## Pm-3m TlBr(110) grown on Fm-3m Na2Te(110)
ML-r²SCAN+rVV10 with HSE06 band edges results
valence band offset Ev(TlBr) − Ev(Na2Te): -0.54 eV

## Cmcm Sr3Sn2O7(100) grown on Aem2 Bi2TeO5(100)
ML-r²SCAN+rVV10 with HSE06 band edges results
valence band offset Ev(Sr3Sn2O7) − Ev(Bi2TeO5): -0.54 eV

## Pm-3m KMgF3(100) grown on P42/mnm TiO2(101)
ML-r²SCAN+rVV10 with HSE06 band edges results
valence band offset Ev(KMgF3) − Ev(TiO2): -3.01 eV

## Pnma Li3PO4(100) on P42/mnm SnO2(100)
ML-r²SCAN+rVV10 with HSE06 band edges results
valence band offset Ev(Li3PO4) − Ev(SnO2): 0.24 eV

## P-421m BaSe3(001) grown on F-43m CdS(110)
ML-r²SCAN+rVV10 with HSE06 band edges results
valence band offset Ev(BaSe3) − Ev(CdS): 0.24 eV

## F-43m ZnSe(100) grown on P63/mmc MoS2(0001)
ML-r²SCAN+rVV10 with HSE06 band edges results
valence band offset Ev(ZnSe) − Ev(MoS2): 0.50 eV

## Fd-3m ZnGa2O4(110) grown on Fm-3m Cs2SnCl6(110)
ML-r²SCAN+rVV10 with HSE06 band edges results
valence band offset Ev(ZnGa2O4) − Ev(Cs2SnCl6): 0.53 eV

## R-3c IrF3(10-14) grown on R-3m GaGeTe(0001)
ML-r²SCAN+rVV10 with HSE06 band edges results
valence band offset Ev(IrF3) − Ev(GaGeTe): -0.68 eV

## Pm-3m ScF3(110) grown on Fm-3m GeTe(111)
ML-r²SCAN+rVV10 with HSE06 band edges results
valence band offset Ev(ScF3) − Ev(GeTe): -6.91 eV

## P6/mmm Li3N(10-10) grown on I4/mmm Dy2O2Te(103), fit 2
ML-r²SCAN+rVV10 with HSE06 band edges results
remark: 4f levels left out
valence band offset Ev(Li3N) − Ev(Dy2O2Te): 0.02 eV

## F-43m InAs(110) grown on P63mc ZnO(11-20)
ML-r²SCAN+rVV10 with HSE06 band edges results
valence band offset Ev(InAs) − Ev(ZnO): 1.89 eV

## P63mc CdSe(11-20) on P63mc ZnO(10-10)
ML-r²SCAN+rVV10 with HSE06 band edges results
valence band offset Ev(CdSe) − Ev(ZnO): 1.03 eV